formula & space group & system & theory & remark & result \\
\hline
Se$_{43}$Si$_{36}$Ge$_{21}$ glass & - & - & ML-r2SCAN+rVV10 & a learned potential made the glass & density 3.8 g/cm^3 \\
CuPd(110) bonded to PtSi(111) (MnP type) & - & - & ML-r2SCAN+rVV10 & this method failed a lab check & work of separation 3.2 J m-2 \\
(211) barium disulfide surface & Pa$\bar{3}$ & - & ML-DFT-r2SCAN & - & surface energy 0.4 J m-2 \\
VCdSeO$_{6}$ & P$\bar{3}$1c & - & ML-DFT-r2SCAN & without LO-TO splitting & top zone-centre optical mode 734 1/cm \\
Na(100)/La$_{2}$O$_{2}$S(0001) stack & - & - & ML-r2SCAN+rVV10 & this method failed a lab check & work of separation 0.4 J m-2 \\
ZnThAsN & Pmmn & magnesium substituting for arsenic & an ML model of the study of a defect (r2SCAN, against HSE06's band edges) & further charges may be stable & formation energy of the defect with the Fermi level at mid-gap, under growth conditions that favour it 2.4 eV \\
TiS contact to 6H-SiC(0001) & - & - & ML-r2SCAN with HSE06 band edges & this method failed a lab check & barrier height Φ$_{Bn}$ 0.4 eV \\
amorphous Sb61Ta39 oxynitride with 12% N & - & - & ML-DFT-r2SCAN & a learned potential made the glass & predicted E$_{g}$ including tail states 2.6 eV \\
MgZr$_{3}$Co$_{2}$ intermetallic & P4/mmm & - & ML-DFT-r2SCAN & - & shear modulus 50 GPa \\
a-Y$_{0.8}$Dy$_{0.2}$O$_{1.5}$ deposited on GaN & - & - & ML-r2SCAN with hybrid band edges & a learned potential made the glass; this method failed a lab check; 4f levels left out & conduction band step from GaN to Y$_{0.8}$Dy$_{0.2}$O$_{1.5}$ 1.3 eV \\
TbAsSe & Pnma & - & ML-DFT-r2SCAN & without LO-TO splitting & top zone-centre optical mode 212 1/cm \\
YRh$_{3}$Cu$_{2}$ intermetallic & P6/mmm & (30$\bar{3}$1) face & ML-DFT-r2SCAN & - & work function Φ 4.3 eV \\
ZrNi$_{3}$(10$\bar{1}$0)/MgSb$_{2}$O$_{6}$(100) stack & - & - & ML-r2SCAN+rVV10 & this method failed a lab check & work of separation 3.5 J m-2 \\
cadmium aluminum tungsten oxide (Cd$_{3}$Al$_{2}$WO$_{9}$) & P$\bar{3}$m1 & at a temperature of 300 K & ML-DFT-r2SCAN & - & lattice thermal conductivity κ$_{pure}$ of isotopically pure material 4 W/m·K \\
barium strontium sulfide (BaSr$_{2}$S$_{3}$) & P$\bar{3}$m1 & barium diffusing interstitially, ion charge: 3, path: the easiest & ML-r2SCAN on a learned potential's paths & - & diffusion energy barrier 1.0 eV \\
CuCsSiTe$_{3}$ & C222$_{1}$ & tellurium antisite on the copper site, defect formation energy minimized over growth conditions & ML-r2SCAN+rVV10 with HSE06 band edges & further charges may be stable & formation energy for E$_{F}$ in the middle of the band gap 1.5 eV \\